Calculated results with some random noise added

[approximate HSE06] zinc-blende GaAs, Si at a site normally held by Ga paired with the Si-on-As substitution at nearest-neighbour distance: fixed-charge binding energy (q = 0) = 0.98 eV
[approximate HSE06] wurtzite GaN, complex of substitutional Sn on the Ga sublattice and a F_i interstitial: (+1/0) level measured from the valence band maximum = 0.07 eV